Estimated by a model fitted to DFT

MgF2 (100) on top of CsN3 (112) by ML-estimated r2SCAN+rVV10 -> work of separation W_sep 0.5 J m-2
Mo2N (001) on top of K2PdCl4 (001) by ML-estimated r2SCAN+rVV10 (remark: this method failed a lab check: work of separation) -> work of separation W_sep 1.3 J m-2
Nb5Si3 (101) on top of Ni3C (11-23) by ML-estimated r2SCAN+rVV10 -> work of separation W_sep 4.3 J m-2
ThRh3 (100) on top of Co2FeAl (110) by ML-estimated r2SCAN+rVV10 -> work of separation W_sep 4.47 J m-2
LaGa2 (0001) on top of BaAl2O4 (0001) by ML-estimated r2SCAN+rVV10 (remark: this method failed a lab check: work of separation) -> work of separation W_sep 1.54 J m-2
WC (10-10) on top of BaSrTi2O6 (110) [perovskite (100)] by ML-estimated r2SCAN+rVV10 (remark: this method failed a lab check: work of separation) -> work of separation W_sep 1.24 J m-2
BiTi8O7 (010) on top of LiPb (01-12) by ML-estimated r2SCAN+rVV10 -> work of separation W_sep 0.88 J m-2
P42/mnm ZnSb2O6(100) on I41/amd ZrSiO4(110) by ML-estimated r2SCAN+rVV10 -> work of separation W_sep 1.81 J m-2
I4/m Ta4N5(100) on I4/mmm SnF4(001) by ML-estimated r2SCAN+rVV10 (remark: this method failed a lab check: work of separation) -> work of separation W_sep 2.45 J m-2
Cs2TeCl6 (110) on top of CaPtO3 (110) by ML-estimated r2SCAN+rVV10 -> work of separation W_sep 0.67 J m-2
Fe(110) on Ti-ended Ti2AlN(0001) (211 MAX structure) by ML-estimated r2SCAN+rVV10 (remark: this method has passed no lab check, and failed one on pairs that react) -> work of separation W_sep 5.2 J m-2
Ni3Se2 (11-20) on top of GaGeTe (0001) by ML-estimated r2SCAN+rVV10 (remark: this method failed a lab check: work of separation) -> work of separation W_sep 1.06 J m-2